At the ML-DFT-r2SCAN level, PrRh4Al4 (P42/nmc) shows a plasma frequency ω_p of 3.7 eV. According to ML-DFT-r2SCAN, MgRuAs (P6̄2m, #189) has a plasma frequency ω_p of 3.0 eV. At the ML-DFT-r2SCAN level, Y4GaGeN (Cmcm) shows a plasma frequency ω_p of 1.1 eV. According to ML-DFT-r2SCAN, NiAlON (P4/nmm, #129) has a plasma frequency ω_p of 2.2 eV. At the ML-DFT-r2SCAN level, CuMg₂Zr₇C₃N₆ (Cm, #8) shows a plasma frequency ω_p of 3.3 eV. At the ML-DFT-r2SCAN level, Ti₈CrIn₃Rh₆ (Pmmm, #47) shows a plasma frequency ω_p of 2.6 eV. At the ML-DFT-r2SCAN level, Zr₂AgN (Cmcm, #63) shows a plasma frequency ω_p of 3.1 eV. According to ML-DFT-r2SCAN, CaFeNi₂GeP₈ (P222₁, #17) has a plasma frequency ω_p of 1.4 eV. At the ML-DFT-r2SCAN level, PdPtZnSn (Pmmm) shows a plasma frequency ω_p of 7.1 eV. According to ML-DFT-r2SCAN, Mg₃GaC (Cmcm, #63) has a plasma frequency ω_p of 4.7 eV. At the ML-r2SCAN+rVV10, from the Fermi surface level, Ag₄HgCl₈ (P1̄, #2) shows an average Drude plasma frequency of 1.3 eV. According to ML-DFT-r2SCAN, Ta₅Ga₅Ni₁₈Ag₁₂ (I4̄, #82) has a plasma frequency ω_p of 2.4 eV.